Predictions of a model fitted to DFT for real and hypothetical materials (not calculations)

Calculations on nitrogen on the oxygen site (N_O) in cubic Sr2YSbO6 in No. 225 with ML-r²SCAN with HSE06 band edges (remark: further charges may be stable) yield a (+/0) level relative to the valence band maximum of 1.50 eV.
With ML-r²SCAN, we obtain for monoclinic Zr2TiGeTe8 in No. 3 a shear modulus of 14.0 GPa.
With ML-r²SCAN+rVV10, we obtain for the (100) surface of Sb2Mo3Te3 in P21/m a γ_surf of 0.19 J m-2.
With ML-r²SCAN+rVV10 with HSE06 band edges, we obtain for KF(100) [Fm-3m] on top of BaTiO3(100) [P4mm] a ΔE_v (KF relative to BaTiO3) of -2.87 eV.
Calculations on a (100) slab of NaCl-type LaBi with ML-r²SCAN yield a ΔE_H* (r2SCAN) of 0.73 eV.
Calculations on the β-(AlxIn1−x)2O3 (x = 0.75)/β-Al0.75In0.5Ga0.75O3 heterojunction, coherently strained to (−201)-oriented β-AlGaO3 with an ML model of a dielectric-dependent hybrid+SOC (remark: this method failed a lab check) yield a ΔE_v (β-Al1.5In0.5O3 relative to β-Al0.75In0.5Ga0.75O3) of -0.35 eV.
With ML-r²SCAN with HSE06 band edges, we obtain for the interface between Zr2Rh and Ga2AsSb(001) (remark: this method failed a lab check) a Schottky barrier to the conduction band of -0.01 eV.
With ML-r²SCAN with HSE06 band edges, we obtain for the interface between RuSb and Ga2AsP(001) (remark: this method failed a lab check) a Schottky barrier to the conduction band of 1.23 eV.
With ML-r²SCAN, we obtain for monoclinic ThSn2O6 in No. 12 a bulk modulus B_0 of 156 GPa.
With ML-r²SCAN, we obtain for orthorhombic HfZrGePd5 in No. 55 a plasma frequency ω_p of 2.99 eV.
With ML-r²SCAN, we obtain for Zr in Al at 900 K an intergranular segregation free energy of -0.42 eV.
With ML-r²SCAN+rVV10, we obtain for orthorhombic Y2ZnAs in No. 63 a plasma frequency ω_p of 2.74 eV.